# Neural-network predictions for known or invented materials (not first-principles results)

ML-HSE run on K3LiUAs2O10 [Pna21, No. 33] finished: optical dielectric constant = 2.65
ML-r²SCAN run on TiMgIr2 [Fm-3m] finished: bulk modulus K = 219 GPa
ML-r2SCAN, averaged at 300 K, over all directions run on Cu2CdSiSeS3 [Cm] finished: average effective mass of holes = 1.08 m_0
an ML model of a dielectric-dependent hybrid + spin-orbit coupling run on SrSnO3/YIn0.25Sc0.75O3, (001) orientation, at the in-plane lattice constant of SrTiO3 (remark: this method failed a lab check) finished: VBM of SrSnO3 relative to YSc0.75In0.25O3 = -0.77 eV
ML-r2SCAN and r2SCAN+rVV10 run on Sn7GeSe16 [R-3m] finished: static relative permittivity = 17.8
ML-r²SCAN run on LiLaCr2O8 [C2/m, No. 12] finished: hole effective mass m_h* = 3.6 m_0
ML-r²SCAN run on NbVGe4(100) surface [C2/m, No. 12] finished: surface energy σ = 1.48 J m-2
ML-r²SCAN run on NiZr(BO3)2 [R-3] finished: static relative permittivity = 12.2
ML-HSE06 + spin-orbit coupling run on In0.3125Ga0.6875As0.75Sb0.25/AlAs0.75Sb0.25 on InP(110) (remark: this method failed a lab check) finished: VBM of In0.3125Ga0.6875As0.75Sb0.25 relative to AlAs0.75Sb0.25 = 0.45 eV
ML-r²SCAN run on Ba2LaSbO6(21-31) surface [R-3, No. 148] finished: E_vac − E_VBM = 4.35 eV
ML-r2SCAN with HSE06 band edges run on NbPd3 contact on GaN (10-10) (remark: this method failed a lab check) finished: n-type SBH = 0.81 eV
ML-r²SCAN run on Ca2RuAl2 [Immm, No. 71] finished: estimated VBM–CBM gap = 0.00 eV
ML-r2SCAN+rVV10, quasi-harmonic to first order run on Cd3V2O8 [R-3m, No. 166] finished: mean linear thermal expansion coefficient at room temperature from r2SCAN = 8.7 ppm/K
ML-r²SCAN run on AlInCu3SbSe6 [P21] finished: shear modulus G = 21.7 GPa
ML-r²SCAN run on CsInZr7O16(10-1) surface [Pm, No. 6] finished: surface energy σ = 0.80 J m-2
ML-r2SCAN+rVV10 run on cubic SrS (100) on top of trigonal Ge2As2Te5 (0001) (remark: this method failed a lab check) finished: work of separation = 0.34 J m-2
an ML model of a dielectric-dependent hybrid + spin-orbit coupling run on β-AlGaO3/β-Al0.25In0.5Ga1.25O3, (010) orientation, at the in-plane lattice constant of β-Al1.5In0.25Ga0.25O3 (remark: this method failed a lab check) finished: VBM of β-AlGaO3 relative to β-Al0.25In0.5Ga1.25O3 = -0.22 eV
ML-r²SCAN run on LaAu7Al5(101) surface [Imm2, No. 44] finished: electron work function = 4.35 eV
ML-r²SCAN run on La impurity in Pd at T = 900 K finished: intergranular segregation free energy = -0.88 eV
ML-r2SCAN+rVV10 with HSE06 band edges run on monolayer MoSSe (Se side down) on HfN(100) (remark: this method failed a lab check) finished: n-type SBH = 0.40 eV
ML-r²SCAN run on Rh3Ga on amorphous SiO2 (remark: a learned potential made the glass; this method failed a lab check) finished: WF_eff = 4.57 eV
ML-r²SCAN run on ZrRu2 contact on c-BN (110) finished: interface energy per unit area = 3.29 J m-2
ML-r²SCAN run on Nb3Au2 contact on CdSe (000-1) finished: interface energy per unit area = 0.33 J m-2
an ML model of the study of a defect (r2SCAN, against HSE06's band edges) run on Nb2Bi5I3O20 [Cc, No. 9], C atom occupying an O lattice site (CO) (remark: further charges may be stable) finished: ΔH_f of the defect at E_F = E_VBM + E_g/2 in its most favorable growth limit = 5.54 eV
ML-r2SCAN with HSE06's shift run on melt-quenched amorphous (ZrO2)0.851(Bi2O3)0.103(Nb2O5)0.023(Ta2O5)0.023 (remark: a learned potential made the glass; this method failed a lab check) finished: estimated E_g (Tauc) = 4.21 eV
ML-r2SCAN+rVV10 with HSE06 band edges run on MgF2 (110) (rutile structure) covered by Al (001) finished: n-type SBH = 2.36 eV
ML-r2SCAN+rVV10 run on trigonal CaMg2As2 (10-11) on top of hexagonal InGaO3 (0001), fit 4 (remark: this method failed a lab check) finished: work of separation = 1.12 J m-2
an ML model of the study of a defect (r2SCAN, against HSE06's band edges) run on TaBO4 [I41/a, No. 88], H interstitial defect (H_{i}) (remark: further charges may be stable) finished: ΔH_f of the defect at E_F = E_VBM + E_g/2 in its most favorable growth limit = 1.20 eV
ML-r²SCAN run on Tb2MgSi2 [P4/mbm, No. 127] (remark: without LO-TO splitting) finished: ω_max(Γ) = 365 cm^-1
ML-r²SCAN run on Sr2Ca3Sn4 [C2/m, No. 12] finished: estimated VBM–CBM gap = 0.00 eV
ML-r²SCAN run on Au2Bi contact on InAs (100) finished: interface energy per unit area = 0.40 J m-2
ML-HSE06 + spin-orbit coupling run on GaSb0.8125As0.1875/AlAs, (110) orientation, at the in-plane lattice constant of InAs0.75P0.25 (remark: this method failed a lab check) finished: CBM of AlAs relative to GaAs0.1875Sb0.8125 = 0.04 eV